Properties predicted by machine learning for known or invented materials

| compound | theory | remark | formation energy [eV/atom] |
|---|---|---|---|
| amorphous (GeO2)0.72(HfO2)0.16(SiO2)0.12 | ML-r2SCAN+rVV10 | a learned potential made the glass | -2.2 |
| amorphous Si23Se16S61 | ML-r2SCAN+rVV10 | a learned potential made the glass | -0.4 |
| amorphous Al31Ga10Se32S27 | ML-r2SCAN+rVV10 | a learned potential made the glass | -0.9 |
| amorphous Ge43S25Te32 | ML-r2SCAN+rVV10 | a learned potential made the glass | -0.1 |
| amorphous B0.5Si0.5O0.875N0.583 | ML-r2SCAN+rVV10 | a learned potential made the glass | -2.0 |
| amorphous (In2O3)0.505(Al2O3)0.34(Ga2O3)0.097(ZnO)0.058 | ML-r2SCAN+rVV10 | a learned potential made the glass | -2.3 |
| amorphous (Y2O3)0.554(ZrO2)0.347(Ta2O5)0.099 | ML-r2SCAN+rVV10 | a learned potential made the glass | -3.7 |
| amorphous Zr42Al36Ba22 oxide | ML-r2SCAN+rVV10 | a learned potential made the glass | -3.4 |
| amorphous Si93Fe7 oxide | ML-r2SCAN+rVV10 | a learned potential made the glass | -2.9 |
| amorphous Ge12As13Te75 | ML-r2SCAN+rVV10 | a learned potential made the glass | 0.1 |
| amorphous Si74La11Al10K5 oxide | ML-r2SCAN+rVV10 | a learned potential made the glass | -3.1 |
| amorphous (Ga2O3)0.27(ZnO)0.54(In2O3)0.19 | ML-r2SCAN+rVV10 | a learned potential made the glass | -1.8 |
| amorphous (Al2O3)0.564(Sc2O3)0.155(Ta2O5)0.1(ZrO2)0.182 | ML-r2SCAN+rVV10 | a learned potential made the glass | -3.3 |
| amorphous Al39Zr37Si24 oxide | ML-r2SCAN+rVV10 | a learned potential made the glass | -3.3 |
| amorphous Hf80Ga15Ba5 oxynitride with 52% N | ML-r2SCAN+rVV10 | a learned potential made the glass | -2.5 |
| amorphous Si73Zr15B12 oxynitride with 54% N | ML-r2SCAN+rVV10 | a learned potential made the glass | -1.9 |
| amorphous Sn49As51 | ML-r2SCAN+rVV10 | a learned potential made the glass | 0.0 |
| amorphous Te46Zn45La9 oxide | ML-r2SCAN+rVV10 | a learned potential made the glass | -1.6 |
| amorphous (ZnO)0.74(GeO2)0.26 | ML-r2SCAN+rVV10 | a learned potential made the glass | -1.6 |
| amorphous (PbO)0.55(Bi2O3)0.25(SiO2)0.2 | ML-r2SCAN+rVV10 | a learned potential made the glass | -1.6 |
| amorphous Fe50Ni43Nb7 | ML-r2SCAN meta-GGA | a learned potential made the glass | 0.1 |
| amorphous (Ta2O5)0.418(TiO2)0.27(SiO2)0.213(ZrO2)0.099 | ML-r2SCAN+rVV10 | a learned potential made the glass | -3.1 |
| amorphous Te82La11Nb7 oxide | ML-r2SCAN+rVV10 | a learned potential made the glass | -1.5 |
| amorphous Si43C19N29H9 (at.%, ρ = 2.807 g/cm³) | ML-r2SCAN+rVV10 | a learned potential made the glass | -0.5 |